Approximate values from a learned model for real and hypothetical materials

[ML-DFT (r2SCAN)] Ge15Ir10Sr3Y8 (space group P-3m1): atomic volume = 20.0 Å3/atom
[ML-hybrid DFT (HSE06)] C14H10N2Se (space group C2/c): atomic volume = 11.1 Å3/atom
[ML-hybrid DFT (HSE06)] AlAs4GaSiZn (space group I-4): atomic volume = 22.3 Å3/atom
[ML-HSEsol] Cu2MgS4Sn (space group P-42m): atomic volume = 20.4 Å3/atom
[ML-DFT (r2SCAN)] Ag2Ni5Pd5 (space group P-4m2): atomic volume = 13.7 Å3/atom
[ML-DFT (r2SCAN)] Au4BiLi8Sb3 (space group P-43m): atomic volume = 18.2 Å3/atom
[ML-HSE06+D3] Ag2HfK2Te4 (space group C222): atomic volume = 31.4 Å3/atom
[ML-DFT (r2SCAN)] Rb2AcAs4O12 (space group I-4): atomic volume = 17.6 Å3/atom